Machine-learning estimates for real and hypothetical materials (not simulated directly)

[ML-r2SCAN, quasi-harmonic to first order] CoMn2 in Pnnm: r2SCAN-calculated average linear thermal expansivity at T = 300 K = 13.6 ppm/K
[an ML model of a dielectric-dependent hybrid with spin–orbit coupling] interface of lead titanate with potassium niobate on a (001) Ba0.5Pb0.5Zr0.5Sn0.5O3 substrate (remark: this method failed a lab check): ΔEv (first layer relative to the second layer) = 0.67 eV